Surrogate-model predictions

Calculations on the Sb_In-Re_In associate in cubic In₂O₃ with ML-estimated hybrid DFT (HSE06) yield a binding energy (positive if they attract) (Fermi level at the conduction band's bottom) of -0.22 eV.
Calculations on the Liᵢ-Va_N associate in cubic BN with ML-estimated hybrid DFT (HSE06) yield a binding energy (positive if they attract) (v_N(0) + Li_i(+1) → v_N–Li_i(+1)) of 2.15 eV.
Calculations on the Fe_Zn-Ca_Ga associate in InGaZnO₄ (P2/m) (an ordered alloy) with ML-predicted hybrid DFT (HSE06) yield a binding energy (positive if they attract) (between neutral defects) of 2.15 eV.
With surrogate hybrid DFT (HSE06), we obtain for the Liᵢ-Si_Hf associate in baddeleyite-type HfO₂ a binding energy (positive if they attract) (Si_Hf(-1) + Li_i(+1) → Si_Hf–Li_i(0)) of 1.08 eV.
Calculations on the Na_Al-Li_Al associate in α-Al₂O₃ (R3̄c) with ML-hybrid DFT (HSE06) yield a binding energy (positive if they attract) (Li_Al(-2) + Na_Al(-1) → Li_Al–Na_Al(-3)) of -0.11 eV.
With surrogate hybrid DFT (HSE06), we obtain for the Mnᵢ-Coᵢ associate in Ge a binding energy (positive if they attract) (Co_i(+1) + Mn_i(0) + e⁻ → Co_i–Mn_i(0)) of 0.47 eV.
Calculations on the Va_Zn-Y_Zn associate in zinc-blende ZnS with ML-hybrid DFT (HSE06) yield a binding energy (positive if they attract) (Fermi level at the valence band's top) of 0.41 eV.
Calculations on the Zn_Ga-Te_As associate in CuAu-I ordered In₀.₅Ga₀.₅As (P4̄m2) (an ordered alloy) with estimated hybrid DFT (HSE06) yield a binding energy (positive if they attract) (Fermi level at mid-gap) of 0.44 eV.
With estimated hybrid DFT (HSE06), we obtain for the Pt_Si-Ge_Si associate in Si a binding energy (positive if they attract) (Ge_Si(0) + Pt_Si(+1) → Ge_Si–Pt_Si(+1)) of 0.06 eV.
With estimated hybrid DFT (HSE06), we obtain for the P_As-B_Ga associate in GaAs a binding energy (positive if they attract) (B_Ga(0) + P_As(0) → B_Ga–P_As(0)) of -0.12 eV.
Calculations on the Ga_Sb-Ca_Ga associate in GaSb with surrogate hybrid DFT (HSE06) yield a binding energy (positive if they attract) (between neutral defects) of 0.52 eV.
With ML-estimated hybrid DFT (HSE06), we obtain for Hf on Ga's site next to a vacancy of Ga in wurtzite GaN (P63mc) a binding energy (positive if they attract) (Hf_Ga(+1) + v_Ga(-1) → Hf_Ga–v_Ga(0)) of 1.04 eV.